Estimated by a model fitted to DFT

* Th(111)/NiMnSb(100) interface: surrogate r²SCAN+rVV10 work of separation 3.15 J/m²
* Ni2Si(001)/monoclinic MoO2(10-1) interface: surrogate r²SCAN+rVV10 work of separation 1.96 J/m²
* P-3m1 HfTe2(0001) on Fd-3m YNi2(111): surrogate r²SCAN+rVV10 work of separation 1.71 J/m²
* TcP3(100)/SrO(100) interface: surrogate r²SCAN+rVV10 work of separation 0.56 J/m²
* Cmcm Fe3Al2Si4(001) on I4/mmm NbPd3(112): surrogate r²SCAN+rVV10 work of separation 3.81 J/m²
* YNi2(111)/B(10-11) interface: surrogate r²SCAN+rVV10 (remark: this method failed a lab check: work of separation) work of separation 4.56 J/m²
* Ac(110)/WC(10-10) interface: surrogate r²SCAN+rVV10 work of separation 2.84 J/m²
* F-43m TiCoSb(100) on P4/nmm LaCuOS(001): surrogate r²SCAN+rVV10 work of separation 1.88 J/m²